Values estimated by a neural network for known or invented materials (not first-principles results).

ML-HSE06 predicts that the (010) face of Sr4Ce4O11(O2) [No. 1] (from the bulk band edges) has an IP of 5.47 eV.
ML-r2SCAN+rVV10 with HSE06 band edges predicts that the titanium(0001)/lanthanum indate (100) interface has a barrier height ΦBn of 0.61 eV.
ML-r2SCAN+rVV10 predicts that a neutral Mn vacancy in C12H8MnN6O5 [P-1] (Mn-rich) has a formation energy E_f of 4.33 eV.
ML-r2SCAN+rVV10 and HSE06 predicts that Sm2Al2CdS8F10 [No. 12] has a static relative permittivity of 8.0.